According to ML-r2SCAN, Cr2Fe3Ni7Rh13 in I4/mmm has a volume-normalised absorption cross-section of a small spherical particle in water over 700–1350 nm of 2.6 μm²/μm³.

According to ML-r2SCAN, Y2PdSb2 in P-4m2 has a resistivity × MFP, worst axis of 195 ×10⁻¹⁶ Ω m².

At the ML-r2SCAN level, BeCd3Te4 in P-43m shows an estimated a_V (lowest direct gap) of -3.9 eV.

At the ML-r2SCAN level, Sr3Au8Ag in R3m shows an unscreened plasma energy (minimum over polarisation directions) of 3.9 eV.

According to ML-r²SCAN shifted to the HSE06 gap, La4MnOS6 in P6_3mc has a direct-transition absorption onset at α = 1 × 10⁴ cm⁻¹ of 3.3 eV.

According to ML-r2SCAN, I2Zn9Ru in P4/mmm has a DOS(E_F) of 0.33 per eV per atom.

At the ML-r2SCAN level, BaCdGe in Pnma shows an interband contribution to ε_2 at 3 eV of 17.

At the ML-r2SCAN level, TaSn2 in I4/mcm shows a volume of 22 Å^3/atom.

At the ML-r2SCAN level, La4PtGa in P2_1/m shows a bulk modulus B of 42 GPa.

According to ML-r2SCAN, La2Pt4Ga3Al in P-4m2 has a cohesion energy calculated with SO coupling of 5.1 eV per atom.

According to ML-r2SCAN, Np8AlGa3 in P63mc has an elastic modulus of 84 GPa.

According to ML-r2SCAN, Mg7V2Ga2MoPt in P-4m2 has a spontaneous magnetization of 0.00 T.

At the ML-r²SCAN+rVV10 level, BiSbS2 in P1 shows an elastic stiffness constant C12 of 15 GPa.

According to ML-r²SCAN and r²SCAN+rVV10, Ba5Hf4S13 in I4/mmm has an α_el of 85 Å³ per formula unit.

According to ML-r2SCAN, H6CuGa4O10 in P1 has an elastic stiffness constant C33 of 140 GPa.

At the ML-r2SCAN level, ScRuC in P4/mmm shows a spontaneous magnetization of 0.03 T.

At the ML-r²SCAN+U level, ZnNiFe4O8 in C2/m (temperature: 300 K) shows a c-axis phonon thermal conductivity k_ph of 18 W/mK.

At the ML-r2SCAN level, BaAg4As2 in R-3m shows an interband contribution to ε_2 at 1 eV of 4.9.

According to ML-r²SCAN+rVV10 and r²SCAN, NH4Mn2(BO3)F2 in R3 has a maximum piezoelectric strain constant in shear of 10 pC/N.

At the ML-r2SCAN level, Cu2Sn in P4/nmm shows a mean ε2 over 800–2500 nm (interband only, no Drude term) of 28.

According to ML-r2SCAN, Tl3RhF6 in Fm-3m has a pressure derivative of the band gap of -8 meV/GPa.

At the ML-r²SCAN + SOC level, RbLi2TlCl6 in Cm shows a hole-band spin splitting of 6.0 meV.

At the ML-r²SCAN+rVV10 level, PO2F in Pnma (temperature: 300 K) shows a phonon thermal conductivity for a grain size of 100 nm of 3.2 W/mK.

At the ML-HSE06 level, the K6S10N5(11-20) surface in R3m (from the bulk band edges) shows an EA of 2.7 eV.

At the ML-r²SCAN+rVV10 level, a film of CuPd (110) on Li2SiO3 (100) (lithium metasilicate structure) shows an interface distance d_int of 2.3 Å.

According to ML-r²SCAN+rVV10 shifted to the HSE06 gap, Ag2WTe4 in P-42m has a direct-transition absorption onset at α = 10 × 10⁴ cm⁻¹ of 1.8 eV.

According to ML-r2SCAN, Zn2P3 in P-6m2 has a reflectance R(λ_dip) of 28 %.

According to ML-r²SCAN+U, Co2Ga2O5 in P-1 has a separation of the two highest valence bands in the VBM spin channel of 0.02 eV.

At the ML-r2SCAN level, Pd6AuTe in Fm-3m shows a reflectivity for light of wavelength 650 nm of 63 %.

According to ML-r2SCAN, YRhAuZn in R3m has a cohesive energy of 4.3 eV per atom.

According to ML-r2SCAN, Y2MoPt in P4/mmm has a bandwidth of hyperbolic dispersion of 0.00 eV.

According to ML-r²SCAN+U, CaLaNiMoO6 in Pc (temperature: 300 K) has a median phonon scattering time for heat-carrying modes of 10 ps.